Machine-learning estimates, not calculations

baddeleyite-type HfO2, Be at the Hf position adjacent to N at the O position (Be_Hf–N_O) by estimated HSE06 (remark: shallow levels aren't counted) => trap depth E_c − E_t (2+/1+) 3.62 eV